Learned estimates of DFT results for known or invented materials

At the ML-r2SCAN+U level, monoclinic Sr2ZnReO6 (110) (P21/c, monoclinic) (from the bulk band edges) shows an ionization energy of 3.7 eV.
According to ML-DFT-HSE06, the (24-1) surface of HfGe2O6 (C2/c) (from the bulk band edges) has an ionization energy of 9.4 eV.
According to ML-DFT-HSE06, monoclinic SrAcFeTaO6 (001) (P21, monoclinic) (from the bulk band edges) has an ionization energy of 3.3 eV.
According to ML-DFT-HSE06, tetragonal AgCuTi2S4 (001) (I-42m, tetragonal) (from the bulk band edges) has an ionization energy of 5.8 eV.
At the ML-DFT-HSE06 level, rhombohedral cadmium titanium oxide (11-20) (R3c, rhombohedral) (from the bulk band edges) shows an ionization energy of 7.6 eV.
At the ML-r2SCAN+rVV10 level, triclinic ZnF6 (001) (P-1, triclinic) (from the bulk band edges) shows an ionization energy of 9.3 eV.
According to ML-r2SCAN+rVV10, tetragonal LiLaSe2 (110) (P42nm, tetragonal) (from the bulk band edges) has an ionization energy of 5.2 eV.
At the ML-r2SCAN+rVV10 level, rhombohedral TlGdTe2 (0001) (R-3m, rhombohedral) (from the bulk band edges) shows an ionization energy of 3.4 eV.